{"compound": "RbK2Li9Nb12O24", "space_group": "#162", "system": "(11-21) slab", "method": "ML-r²SCAN", "IP [eV]": 2.60}
{"compound": "La0.5Y0.5InO3–Sr0.5Pb0.5SnO3 heterointerface grown on KTa0.25Nb0.75O3(001)", "method": "an ML model of a dielectric-dependent hybrid + spin-orbit coupling", "remark": "this method failed a lab check", "CBM of Sr0.5Pb0.5SnO3 relative to La0.5Y0.5InO3 [eV]": -1.19}
{"compound": "a-SiO2/(Be,Pm)O_x/a-HfO2 (Be:Pm = 50:50 in the interlayer)", "method": "ML-r²SCAN", "remark": "a learned potential made the glass; this method failed a lab check; the HfO2 is largely crystalline", "ΔV_T [V]": -0.291}
{"compound": "non-crystalline Si–C–H (74 at.% Si, 12 at.% C and 14 at.% H, 2.190 g/cc)", "method": "ML-r2SCAN+rVV10", "remark": "a learned potential made the glass", "ΔE_form [eV per atom]": 0.24}
{"compound": "Zn4Sc2O7", "space_group": "#5", "method": "ML-HSE", "predicted energy band gap [eV]": 3.82}
{"compound": "In0.5Al0.125Ga0.375As–AlGaAs (Al fraction 0.4375) heterointerface grown on GaAs0.75Sb0.25(001)", "method": "ML-HSE06 + spin-orbit coupling", "remark": "this method failed a lab check", "VBM of In0.5Al0.125Ga0.375As relative to Al0.4375Ga0.5625As [eV]": 0.18}
{"compound": "Y3MgAlSe7", "space_group": "#173", "method": "ML-r²SCAN", "ΔE_f [eV per atom]": -1.82}
{"compound": "Zr10U4BeB11C6", "space_group": "#129", "method": "ML-r²SCAN", "resistivity ρ at 300 K [micro-ohm cm]": 65}
{"compound": "Au4CdSi2", "space_group": "P42/mnm", "system": "(201) surface", "method": "ML-r²SCAN", "surface formation energy [J/m2]": 0.69}
{"compound": "BaCo on amorphous Al2O3", "method": "ML-r²SCAN", "remark": "a learned potential made the glass", "unrelaxed W_sep [J/m2]": 1.94}
{"compound": "non-crystalline Bi0.5Ti0.28Si0.22O1.75", "method": "ML-r²SCAN", "remark": "a learned potential made the glass", "ε(0)": 21.7}
{"compound": "SbMoPO8", "space_group": "P63/m", "system": "Sb migration by the vacancy mechanism, charge: 3, path: the easiest", "method": "ML-r2SCAN on a learned potential's paths", "migration energy barrier [eV]": 2.31}
{"compound": "gadolinium hexaboride/beryllium telluride (001) stack", "method": "ML-r²SCAN", "interfacial energy γ [J/m2]": 0.61}
{"compound": "cubic rhodium(111) on tetragonal Ti4O5(100)", "method": "ML-r2SCAN+rVV10", "remark": "this method failed a lab check", "work of interfacial separation [J/m2]": 3.72}
{"compound": "InAlN (In fraction 0.3125)–InGaN (In fraction 0.25) heterointerface grown on ZnO(0001)", "method": "ML-HSE06 + spin-orbit coupling", "remark": "this method failed a lab check", "CBM of In0.25Ga0.75N relative to In0.3125Al0.6875N [eV]": -0.52}
{"compound": "monolayer h-BN in contact with tantalum disulfide", "method": "ML-r2SCAN+rVV10 with HSE06 band edges", "remark": "this method failed a lab check", "φ_Bn [eV]": 3.99}